ML-r2SCAN predicts that paired Ge-on-Mo and Mo-on-Ge antisites in YbZn11Ge3Mo5 [P4mm] (charge: 0) has an energy required to interchange two atoms on nearby lattice sites of 1.78 eV.

ML-r2SCAN predicts that paired Ga-on-Hf and Hf-on-Ga antisites in Hf2Pt5Ga [Pbam] (charge: 0) has an energy required to interchange two atoms on nearby lattice sites of 1.31 eV.

ML-r2SCAN predicts that paired Ti-on-Cu and Cu-on-Ti antisites in Ti3Cu4In2 [P-3m1] (charge: 0) has an energy required to interchange two atoms on nearby lattice sites of 1.03 eV.

ML-r2SCAN gives paired Ca-on-Si and Si-on-Ca antisites in Ca5Si3 [I4/mcm] (charge: 0) an energy required to interchange two atoms on nearby lattice sites of 3.39 eV.

ML-r2SCAN gives Co and P on each other's sites in CoPTe [Pca21] (charge: 0) an energy required to interchange two atoms on nearby lattice sites of 3.79 eV.

ML-r2SCAN gives paired Nb-on-Ce and Ce-on-Nb antisites in CeNb3 [Pm-3m] (charge: 0) an energy required to interchange two atoms on nearby lattice sites of 0.62 eV.

ML-r²SCAN+rVV10 gives As and Te on each other's sites in HgAsTe3 [C2/c] (charge: 0) an energy required to interchange two atoms on nearby lattice sites of 0.40 eV.

ML-r²SCAN+rVV10 predicts that paired Ga-on-Zn and Zn-on-Ga antisites in ZnMnGa4Se8 [P-4] (charge: 0) has an energy required to interchange two atoms on nearby lattice sites of 0.36 eV.

ML-r2SCAN gives paired Mo-on-C and C-on-Mo antisites in TiMo2C3 [P63/mmc] (charge: 0) an energy required to interchange two atoms on nearby lattice sites of 9.04 eV.

ML-r2SCAN gives paired Mg-on-Pt and Pt-on-Mg antisites in MgRePPt6 [P-6] (charge: 0) an energy required to interchange two atoms on nearby lattice sites of 1.03 eV.

ML-r²SCAN+U gives paired Mn-on-Zr and Zr-on-Mn antisites in MnRhZrO5 [R3m] (charge: 0) an energy required to interchange two atoms on nearby lattice sites of 0.40 eV.

ML-r2SCAN predicts that Na and Rb on each other's sites in Rb2NaNdF6 [P21/c] (charge: 0) has an energy required to interchange two atoms on nearby lattice sites of 0.86 eV.

ML-r2SCAN gives paired Be-on-Pd and Pd-on-Be antisites in Li2PdPtBe4 [P4/mmm] (charge: 0) an energy required to interchange two atoms on nearby lattice sites of 0.40 eV.

ML-r2SCAN gives paired Al-on-Zn and Zn-on-Al antisites in Zn2Al3 [P4132] (charge: 0) an energy required to interchange two atoms on nearby lattice sites of 0.11 eV.

ML-r2SCAN gives paired Ba-on-Zn and Zn-on-Ba antisites in BaZnPF [P4/nmm] (charge: 0) an energy required to interchange two atoms on nearby lattice sites of 5.80 eV.

ML-r2SCAN predicts that Ir and Ru on each other's sites in Ru3IrTi8 [Immm] (charge: 0) has an energy required to interchange two atoms on nearby lattice sites of -0.17 eV.

ML-r2SCAN predicts that Pd and Al on each other's sites in YPdAl2 [Cmcm] (charge: 0) has an energy required to interchange two atoms on nearby lattice sites of 1.45 eV.

ML-r2SCAN predicts that paired Mg-on-Ni and Ni-on-Mg antisites in Ni2Mg [Pnma] (charge: 0) has an energy required to interchange two atoms on nearby lattice sites of 0.84 eV.

ML-r²SCAN+rVV10 predicts that paired Ga-on-V and V-on-Ga antisites in V3Ga2N [P4132] (charge: 0) has an energy required to interchange two atoms on nearby lattice sites of 2.73 eV.

ML-r2SCAN predicts that paired Sc-on-Ga and Ga-on-Sc antisites in Sc2ZrGa6 [P6/mmm] (charge: 0) has an energy required to interchange two atoms on nearby lattice sites of 2.29 eV.

ML-r²SCAN+rVV10 predicts that paired S-on-Te and Te-on-S antisites in STe [P3221] (charge: 0) has an energy required to interchange two atoms on nearby lattice sites of 0.11 eV.

ML-r2SCAN gives paired Ba-on-Ag and Ag-on-Ba antisites in Ba6In3Ga4Ag2Sn12 [P4/mmm] (charge: 0) an energy required to interchange two atoms on nearby lattice sites of 1.87 eV.

ML-r²SCAN+rVV10 predicts that paired Ba-on-U and U-on-Ba antisites in Ba2UAs3 [C2/m] (charge: 0) has an energy required to interchange two atoms on nearby lattice sites of 1.93 eV.

ML-r2SCAN gives paired Bi-on-V and V-on-Bi antisites in BiVO4 [Pnna] (charge: 0) an energy required to interchange two atoms on nearby lattice sites of 2.59 eV.

ML-r2SCAN predicts that paired Al-on-Ga and Ga-on-Al antisites in ordered Ga1.75Al0.25O3 [P-1] (charge: 0) has an energy required to interchange two atoms on nearby lattice sites of 0.03 eV.

ML-r2SCAN gives paired O-on-Pt and Pt-on-O antisites in Ho3Pt2O9 [P2/m] (charge: 0) an energy required to interchange two atoms on nearby lattice sites of 6.00 eV.

ML-r2SCAN predicts that Ni and Ga on each other's sites in ErNiGa2 [Cmcm] (charge: 0) has an energy required to interchange two atoms on nearby lattice sites of 1.34 eV.

ML-r2SCAN gives Zr and Ir on each other's sites in Zr2NbIr9 [P4/mmm] (charge: 0) an energy required to interchange two atoms on nearby lattice sites of 2.79 eV.

ML-r2SCAN predicts that Ni and Sb on each other's sites in Hf5NiSb3 [P63/mcm] (charge: 0) has an energy required to interchange two atoms on nearby lattice sites of 2.02 eV.

ML-r2SCAN gives paired Ge-on-Si and Si-on-Ge antisites in Ag2Co5SiGe2 [P4/mbm] (charge: 0) an energy required to interchange two atoms on nearby lattice sites of 0.12 eV.

ML-r2SCAN gives paired Y-on-Ni and Ni-on-Y antisites in YNi5Si2 [Immm] (charge: 0) an energy required to interchange two atoms on nearby lattice sites of 3.46 eV.

ML-r²SCAN+rVV10 gives paired Co-on-La and La-on-Co antisites in LaCoC [Cmcm] (charge: 0) an energy required to interchange two atoms on nearby lattice sites of 5.55 eV.